Surrogate-model predictions

We ran estimated HSE06 on Mo on Ga's site next to a vacancy of O in β-Ga2O3 and found that its binding energy associated with Mo_Ga(0) + v_O(0) → Mo_Ga–v_O(0) is 0.4 eV.
We ran surrogate HSE06 on substitutional Mn on the Ga site paired with substitutional Lu on the Ga site at nearest-neighbour distance in wurtzite GaN [P63mc] and found that its reaction energy gain for Lu_Ga(0) + Mn_Ga(0) → Lu_Ga–Mn_Ga(0) is 0.22 eV.
When As substituting for N paired with substitutional As on the N sublattice in wurtzite AlN is calculated with surrogate HSE06, the reaction energy gain for As_N(0) + As_N(+1) → As_N–As_N(+1) is 0.76 eV.
We ran ML-predicted HSE06 on substitutional Cl on the O site next to Sc at a site normally held by Mg in MgO [Fm-3m] (remark: shallow levels aren't counted) and found that its +2/+1 level, VBM-referenced is 5.47 eV.
When a complex of substitutional Na on the Al sublattice and Ti replacing an Al atom in theta-Al2O3 is calculated with ML-estimated HSE06 (remark: shallow levels aren't counted), the ε(+1/0) − E_V is 0.76 eV.
When substitutional Zr on the Ge sublattice beside a Sc atom occupying a Ge site in SiGe, ordered as zinc blende (the real alloy is random) is calculated with ML-HSE06, the Fermi-level-dependent binding energy at the conduction band's bottom is 0.05 eV.
When a nearest-neighbor pair of a K interstitial and Nb replacing a Si atom in α-quartz SiO2 is calculated with estimated HSE06, the equilibrium binding energy at the conduction band's bottom is -0.23 eV.
When the nearest-neighbour pair of a single Si vacancy and Ge substituting for Si in diamond cubic Si [Fd-3m] is calculated with ML-HSE06, the binding energy of the +1 complex is 0.5 eV.
We ran ML-predicted HSE06 on the Na-on-Si substitution directly beside substitutional P on the Si site in hafnon, HfSiO4 and found that its binding energy of the complex formed via Na_Si(+1) + P_Si(+1) → Na_Si–P_Si(+2) is 0.11 eV.
When the La_Zr-Sc_Zr pair in HfZrO4 [Pc] (an ordered alloy) is calculated with surrogate HSE06, the binding energy (attraction positive) for La_Zr(0) + Sc_Zr(0) → La_Zr–Sc_Zr(0) is 0.99 eV.
When Sc at a Ca site paired with interstitial H in CaF2 [Fm-3m] is calculated with ML-HSE06, the reaction energy gain for Sc_Ca(+1) + H_i(-1) → Sc_Ca–H_i(0) is 1.45 eV.
We ran estimated HSE06 on the interstitial Ru atom in charge state +3 in HfO2 [Pca21] (polar orthorhombic) and found that its migration enthalpy is 3.33 eV.